# Properties predicted by machine learning for materials that may not exist

| crystal | method | remark | electron tunneling barrier [eV] |
|---|---|---|---|
| a-Ca0.7Si0.3O1.3 deposited on 4H-SiC | ML-r2SCAN with hybrid band edges | a learned potential made the glass; this method failed a lab check | 0.57 |